Neural-network predictions for known or invented materials (not calculations)

Within ML-r²SCAN+rVV10 with HSE06 band edges, the tetragonal Ca$_{4}$Sb$_{2}$O(001)/tetragonal SnO$_{2}$(100) heterojunction is found to have a valence band lineup (Ca$_{4}$Sb$_{2}$O measured from SnO$_{2}$) of 3.53 eV. the cubic La$_{2}$Zr$_{2}$O$_{7}$(110)/cubic LiCl(100) heterojunction was studied in ML-r²SCAN+rVV10 with HSE06 band edges, where its valence band lineup (La$_{2}$Zr$_{2}$O$_{7}$ measured from LiCl) equals 0.58 eV. the hexagonal SrAgP(10$\bar{1}$0)/cubic ZnGa$_{2}$O$_{4}$(110) heterojunction was studied in ML-r²SCAN+rVV10 with HSE06 band edges, where its valence band lineup (SrAgP measured from ZnGa$_{2}$O$_{4}$) equals 3.94 eV. the orthorhombic SrZnO$_{2}$(101)/TiO$_{2}$(100) [P4$_{2}$/mnm] heterojunction was studied in ML-r²SCAN+rVV10 with HSE06 band edges, where its valence band lineup (SrZnO$_{2}$ measured from TiO$_{2}$) equals 1.27 eV. the trigonal MgBr$_{2}$(0001)/orthorhombic KAs(001) heterojunction was studied in ML-r²SCAN+rVV10 with HSE06 band edges, where its valence band lineup (MgBr$_{2}$ measured from KAs) equals -5.25 eV. Within ML-r²SCAN+rVV10 with HSE06 band edges, the tetragonal Sr$_{2}$TiO$_{4}$(001)/cubic Si(110) heterojunction is found to have a valence band lineup (Sr$_{2}$TiO$_{4}$ measured from Si) of -3.04 eV. Within ML-r²SCAN+rVV10 with HSE06 band edges, P-3m1 MgI2(01-11) on I-42d CuInS2(101) is found to have a valence band lineup (MgI$_{2}$ measured from CuInS$_{2}$) of -0.98 eV. the cubic InP(111)B/monoclinic Ba$_{2}$ZnO$_{3}$(001) heterojunction, lattice match 3 was studied in ML-r²SCAN+rVV10 with HSE06 band edges, where its valence band lineup (InP measured from Ba$_{2}$ZnO$_{3}$) equals 1.71 eV. Within ML-r²SCAN+rVV10 with HSE06 band edges, the trigonal SnS$_{2}$(0001)/rhombohedral RbHoSe$_{2}$(11$\bar{2}$0) heterojunction, lattice match 2 (remark: 4f levels left out) is found to have a valence band lineup (SnS$_{2}$ measured from RbHoSe$_{2}$) of -1.83 eV. the orthorhombic Ge$_{2}$ON$_{2}$(110)/tetragonal BaSrTi$_{2}$O$_{6}$(110) [perovskite (100)] heterojunction was studied in ML-r²SCAN+rVV10 with HSE06 band edges, where its valence band lineup (Ge$_{2}$ON$_{2}$ measured from BaSrTi$_{2}$O$_{6}$) equals 0.21 eV. the orthorhombic Sb$_{2}$Se$_{3}$(100)/monoclinic In$_{6}$S$_{7}$(001) heterojunction was studied in ML-r²SCAN+rVV10 with HSE06 band edges, where its valence band lineup (Sb$_{2}$Se$_{3}$ measured from In$_{6}$S$_{7}$) equals -0.52 eV. Within ML-r²SCAN+rVV10 with HSE06 band edges, Pnma Sb2S3(100) on P42/mnm MgSb2O6(001), fit 2 is found to have a valence band lineup (Sb$_{2}$S$_{3}$ measured from MgSb$_{2}$O$_{6}$) of 1.76 eV. Within ML-r²SCAN+rVV10 with HSE06 band edges, the hexagonal Si$_{3}$N$_{4}$(0001)/trigonal HfS$_{2}$(0001) heterojunction is found to have a valence band lineup (Si$_{3}$N$_{4}$ measured from HfS$_{2}$) of 0.80 eV. Within ML-r²SCAN+rVV10 with HSE06 band edges, Fd-3m La2Zr2O7(110) on Pbca HfO2(001), fit 3 is found to have a valence band lineup (La$_{2}$Zr$_{2}$O$_{7}$ measured from HfO$_{2}$) of 0.71 eV. Within ML-r²SCAN+rVV10 with HSE06 band edges, the orthorhombic CaCl$_{2}$(100)/orthorhombic Ag$_{3}$PS$_{4}$(010) heterojunction is found to have a valence band lineup (CaCl$_{2}$ measured from Ag$_{3}$PS$_{4}$) of -2.34 eV. Within ML-r²SCAN+rVV10 with HSE06 band edges, the trigonal SnSe$_{2}$(0001)/monoclinic Al$_{2}$O$_{3}$(100) heterojunction is found to have a valence band lineup (SnSe$_{2}$ measured from Al$_{2}$O$_{3}$) of 1.44 eV. Within ML-r²SCAN+rVV10 with HSE06 band edges, Fd-3m Mg2GeO4(110) on F-43m ZnSe(110) is found to have a valence band lineup (Mg$_{2}$GeO$_{4}$ measured from ZnSe) of -2.57 eV. Within ML-r²SCAN+rVV10 with HSE06 band edges, the trigonal Mg$_{3}$Sb$_{2}$(01$\bar{1}$1)/rhombohedral RbDyO$_{2}$(0001) heterojunction (remark: 4f levels left out) is found to have a valence band lineup (Mg$_{3}$Sb$_{2}$ measured from RbDyO$_{2}$) of -0.22 eV. Within ML-r²SCAN+rVV10 with HSE06 band edges, the cubic Y$_{2}$Ti$_{2}$O$_{7}$(100)/monoclinic YNbO$_{4}$(010) heterojunction is found to have a valence band lineup (Y$_{2}$Ti$_{2}$O$_{7}$ measured from YNbO$_{4}$) of 0.26 eV. Within ML-r²SCAN+rVV10 with HSE06 band edges, P21/c La2Si2O7(001) on Fm-3m Cs2PbCl6(100) is found to have a valence band lineup (La$_{2}$Si$_{2}$O$_{7}$ measured from Cs$_{2}$PbCl$_{6}$) of 0.11 eV. P212121 Ag2GeO3(001) on Fm-3m MgS(100) was studied in ML-r²SCAN+rVV10 with HSE06 band edges, where its valence band lineup (Ag$_{2}$GeO$_{3}$ measured from MgS) equals 0.04 eV. the cubic Si(110)/rhombohedral Al$_{2}$O$_{3}$(01$\bar{1}$2) heterojunction, lattice match 2 was studied in ML-r²SCAN+rVV10 with HSE06 band edges, where its valence band lineup (Si measured from Al$_{2}$O$_{3}$) equals 4.67 eV. Within ML-r²SCAN+rVV10 with HSE06 band edges, F-43m AlSb(110) on F-43m NdPdBi(110) (remark: 4f levels left out) is found to have a valence band lineup (AlSb measured from NdPdBi) of -0.90 eV. the tetragonal TeO$_{2}$(110)/tetragonal AlGaAs$_{2}$(001) [zincblende (100)] heterojunction was studied in ML-r²SCAN+rVV10 with HSE06 band edges, where its valence band lineup (TeO$_{2}$ measured from AlGaAs$_{2}$) equals -1.98 eV. P-4m2 Si3Ge(112) [diamond structure (110)] on Fm-3m KF(100) was studied in ML-r²SCAN+rVV10 with HSE06 band edges, where its valence band lineup (Si$_{3}$Ge measured from KF) equals 4.95 eV. the monoclinic ScNbO$_{4}$(11$\bar{1}$)/cubic Ca$_{3}$SnO(100) heterojunction was studied in ML-r²SCAN+rVV10 with HSE06 band edges, where its valence band lineup (ScNbO$_{4}$ measured from Ca$_{3}$SnO) equals -5.20 eV. the cubic InAs(110)/tetragonal SrO$_{2}$(001) heterojunction was studied in ML-r²SCAN+rVV10 with HSE06 band edges, where its valence band lineup (InAs measured from SrO$_{2}$) equals 1.41 eV. P42/mnm ZnSb2O6(101) on Ia-3 Y2O3(110) was studied in ML-r²SCAN+rVV10 with HSE06 band edges, where its valence band lineup (ZnSb$_{2}$O$_{6}$ measured from Y$_{2}$O$_{3}$) equals -0.72 eV. I41/a CaWO4(001) on R-3c LaAlO3(01-12) was studied in ML-r²SCAN+rVV10 with HSE06 band edges, where its valence band lineup (CaWO$_{4}$ measured from LaAlO$_{3}$) equals -2.23 eV. the cubic ZnS(111)A/cubic CeO$_{2}$(111) heterojunction was studied in ML-r²SCAN+rVV10 with HSE06 band edges, where its valence band lineup (ZnS measured from CeO$_{2}$) equals 1.68 eV. Within ML-r²SCAN+rVV10 with HSE06 band edges, the cubic NaF(100)/rhombohedral GaGeTe(0001) heterojunction is found to have a valence band lineup (NaF measured from GaGeTe) of -3.90 eV. Within ML-r²SCAN+rVV10 with HSE06 band edges, the trigonal MgCl$_{2}$(0001)/cubic GaAs(100) heterojunction, lattice match 2 is found to have a valence band lineup (MgCl$_{2}$ measured from GaAs) of -4.58 eV.